Task: estimate the ML-DFT (r2SCAN) result for orthorhombic Mg5Sc2Ti (Amm2).
Answer: transverse sound speed 3.44 km/s

Task: estimate the ML-r²SCAN+rVV10 result for tetragonal AuBaRhSb2 (P4/nmm).
Answer: transverse sound speed 1.86 km/s

Q: What does ML-DFT (r2SCAN) give for VGa4Pt (F-43m)?
A: The transverse sound speed is 2.38 km/s.

Q: What does ML-DFT (r2SCAN) give for tetragonal Ni4Sb4VZr4 (I4/m)?
A: The transverse sound speed is 2.97 km/s.

Q: What does ML-DFT (r2SCAN) give for rhombohedral AgAlCu2La4 (R-3m)?
A: The transverse sound speed is 1.58 km/s.

Q: What does ML-DFT (r2SCAN) give for tetragonal O4PtSr2 (I4/mmm)?
A: The transverse sound speed is 2.99 km/s.

Q: What does ML-DFT (r2SCAN) give for orthorhombic Mn3Rh5 (Cmmm)?
A: The transverse sound speed is 3.08 km/s.

Q: What does ML-DFT (r2SCAN) give for monoclinic Au2Fe3InMg3Rh (Cm)?
A: The transverse sound speed is 2.15 km/s.

Q: What does ML-DFT (r2SCAN) give for orthorhombic AsCrHf3Se3 (Cmmm)?
A: The transverse sound speed is 2.36 km/s.

Q: What does ML-DFT (r2SCAN) give for K4Mn2PtSe4S4 (Pm)?
A: The transverse sound speed is 1.59 km/s.

Q: What does ML-DFT (r2SCAN) give for Mg4AgC4S12N2O6 (P-1)?
A: The transverse sound speed is 2.43 km/s.

Task: estimate the ML-DFT (r2SCAN) result for monoclinic Co3Pt4Zn2 (C2/m).
Answer: transverse sound speed 2.22 km/s

Task: estimate the ML-DFT (r2SCAN) result for orthorhombic Mo2O12Sr9Zn7 (Cmcm).
Answer: transverse sound speed 2.99 km/s

Task: estimate the ML-DFT (r2SCAN) result for triclinic GeN4Sr4 (P-1).
Answer: transverse sound speed 2.67 km/s

Q: What does ML-DFT (r2SCAN) give for cubic Ni4RhTi (F-43m)?
A: The transverse sound speed is 3.53 km/s.

Task: estimate the ML-r²SCAN+rVV10 result for monoclinic MgSe4Sn2Sr (P2/m).
Answer: transverse sound speed 2.38 km/s

Q: What does ML-DFT (r2SCAN) give for Zr2AgC (Cmcm)?
A: The transverse sound speed is 2.67 km/s.

Task: estimate the ML-DFT (r2SCAN) result for Ca2Rh3VAs4 (P-4m2).
Answer: transverse sound speed 2.17 km/s

Task: estimate the ML-DFT (r2SCAN) result for trigonal Bi20Se3 (P-3m1).
Answer: transverse sound speed 1.37 km/s

Q: What does ML-DFT (r2SCAN) give for monoclinic Au2Cu2Ga5Pt2 (P21/m)?
A: The transverse sound speed is 1.68 km/s.

Task: estimate the ML-DFT (r2SCAN) result for Ta4V2Zn6IrPd5W3 (Pmmn).
Answer: transverse sound speed 2.51 km/s

Q: What does ML-r²SCAN+rVV10 give for monoclinic Mn2Se6Sn (C2/m)?
A: The transverse sound speed is 1.83 km/s.

Task: estimate the ML-DFT (r2SCAN) result for cubic CuLaSb (I-43d).
Answer: transverse sound speed 2.41 km/s

Q: What does ML-DFT (r2SCAN) give for tetragonal Ag5InZn4 (P4/mmm)?
A: The transverse sound speed is 1.56 km/s.